# Estimates from a network trained on simulations for real and hypothetical materials (not simulated directly)

ML-r2SCAN with HSE06 band edges gives Si substituting for Al (Si_Al) in ordered Ga₀.₇₅Al₀.₂₅P (P4̄3m) (optimal growth conditions for forming the defect) (remark: further charges may be stable) a defect formation energy E^f for a mid-gap Fermi level of 0.11 eV. ML-r2SCAN+rVV10 predicts that Ba₂InTiTe₅ (P2₁/c) has a bulk modulus of 31.5 GPa. ML-r2SCAN+rVV10 gives a-Ge₁₃As₆₆Te₂₁ (remark: a learned potential made the glass) a mass density ρm of 5.05 g cm⁻³. ML-r2SCAN gives He₃Li₂Ge₅ (Fd3̄m) an estimated energy band gap of 0.32 eV.